Approximate values: calculated results with some random noise added.

Our approximate PBE0 estimate of the (+1/0) CTL above the VBM for a Ga–Ga defect pair (GaSn–GaSn) in rutile SnO₂ (remark: the host may rearrange around Ga_Sn–Ga_Sn(+1)) is about 0.10 eV.
[approximate DFT-r2SCAN] The conduction-band offset (In₀.₅Al₀.₅As minus InP) for the In₀.₅Al₀.₅As-on-InP(001) heterointerface is 0.31 eV.
For P-4m2 Ga2AsP(100) [zincblende (110)] on I4/mmm Nd2O2Te(101) (remark: 4f levels left out), the valence-band offset (Ga₂AsP minus Nd₂O₂Te) expected from approximate r2SCAN+rVV10 with HSE06 band edges is -1.1 eV.
For reference, the approximate r2SCAN+rVV10 with HSE06 band edges conduction-band offset (V₂O₅ minus Xe) for the V₂O₅(001)/Xe(100) heterojunction is about -6.1 eV.
Note on a Cl–H defect pair (Cl_S–Hᵢ) in zinc-blende ZnS (No. 216) (remark: Cl_S–H_i(+2) is lower with its parts further apart): metastable (+2/+1) CTL above the VBM with approximate DFT-r2SCAN is 1.2 eV.
Using approximate r2SCAN with HSE06 band edges, we find that the n-SBH for the interface between HfC and AlP(110) (remark: this method failed a lab check: a barrier's change between two contacts on one III–V crystal; this method failed a lab check: a barrier's change between two nitrides or other such compounds on Si or Ge) is 0.02 eV.
Here the Eb (> 0 is attractive) for neutral pair from neutral constituents for a Mg–Mg defect pair (MgSi–MgSi) in 4H-SiC (No. 186) (remark: Mg_Si–Mg_Si can rearrange into a lower defect) is given by approximate DFT-HSE06 as 0.1 eV.
Within the approximate r2SCAN+rVV10 with HSE06 band edges approximation, the valence-band offset (Si minus SmSF) for the Si(100)/SmSF(001) heterojunction (remark: 4f levels left out) takes the value about 1.98 eV.
For the n-SBH of In(101)/NbO₂(100) (remark: this method failed a lab check: a barrier's change between two metals on one substrate), approximate r2SCAN+rVV10 with HSE06 band edges yields 0.51 eV.
Method: approximate HSE06 with spin–orbit coupling; property: valence-band offset (In₀.₀₆₂₅Al₀.₅Ga₀.₄₃₇₅As minus In₀.₄₃₇₅Al₀.₅₆₂₅P); structure: an In₀.₀₆₂₅Al₀.₅Ga₀.₄₃₇₅As/InₓAl₁₋ₓP (x = 0.4375) heterostructure, (110) orientation, at the in-plane lattice constant of GaAs; value: 0.49 eV.
With the approximate DFT-HSE06 functional, the Eb (> 0 is attractive) for neutral pair from neutral constituents for a F–In defect pair (FO–InSn) in rutile SnO₂ (No. 136) works out to about 2.95 eV.
The short answer is that the approximate r2SCAN with HSE06 band edges n-SBH for α-FeSi2 on AlN(10-10) (remark: this method failed its lab check) is 2.19 eV.
Based on approximate r2SCAN+rVV10, the ideal work of separation for Sb₂Te₃(0001) on top of Sb₂Te₂Se(0001) is estimated at about 0.12 J/m².
Question: For the Tm₂O₃(110)/cubic GeTe(110) heterojunction (remark: 4f levels left out), what is the conduction-band offset (Tm₂O₃ minus GeTe) in approximate r2SCAN+rVV10 with HSE06 band edges? Answer: about 2.63 eV.
Estimated metastable (+2/+1) CTL below the CBM for a Ta–O defect pair (Ta_Hf–Oᵢ) in HfZrO₄ (No. 7, chemically ordered alloy) (approximate DFT-HSE06): about 4.98 eV.
Question: For H_i at the AlN/GaN(0001) heterointerface (2.85×10¹⁴ atoms/cm²), what is the impurity transfer energy from bulk GaN to bulk AlN in approximate DFT-HSE06? Answer: -0.06 eV.
If approximate r2SCAN+rVV10 with HSE06 band edges is used for the K₂PdCl₆(111)/cubic C(111) heterojunction, the resulting valence-band offset (K₂PdCl₆ minus C) is about 0.73 eV.
